All values below are estimates from a machine-learned model of what the named method would give, not calculations or measurements. Some random noise has been added.

Based on ML-DFT-HSE06, the pair binding energy (neutral defects, positive = bound) for Nb on Ge's site next to Sr on Ge's site in diamond-cubic Ge (Fd-3m) is estimated at 2.36 eV.
We report the ML-DFT-HSE06 binding energy (positive if they attract) (between neutral defects) for interstitial Al next to interstitial Pd in beta-Si3N4 (P63/m) as about 2.12 eV.
This section concerns a substitutional gold impurity at the silicon site complexed with a substitutional boron impurity at the germanium site in zinc blende SiGe (ordered mixed crystal), whose E<sub>b</sub> (neutral defects, energy cost of separating the pair) in ML-DFT-HSE06 is 0.2 eV.
Based on ML-DFT-r2SCAN, the interfacial segregation energy for the Sb_Si substitutional defect at the junction of NiGe and SiGe(001) (remark: an idealized interface) is estimated at -1.15 eV.
Going by ML-DFT-r2SCAN, the segregation energy (final minus initial energy as the dopant leaves the semiconductor interior for the best interface site) for In occupying one Si site at the interface between PtGe₂ and Si(001) (remark: an idealized interface) should be -0.9 eV.
Here the interfacial segregation energy for an interstitial Pt atom at the junction of IrSi (MnP type) and SiGe(110) (remark: an idealized interface) is given by ML-DFT-r2SCAN as -1.7 eV.
With exchange and correlation described by ML-DFT-r2SCAN, the relaxed work of separation (cost per unit area of detaching the film, with the impurity on the more favourable face) for Ru(0001) on zircon-type YVO₄(110) with 5.3e14 F atoms per square centimetre where the two meet (remark: not checked against measurements) is 1.24 J/m^2.
Question: For interstitial Co sitting between the Ta₂Si film and the Si(001) surface (remark: an idealized interface), what is the best-site segregation energy in ML-DFT-r2SCAN? Answer: -2.6 eV.
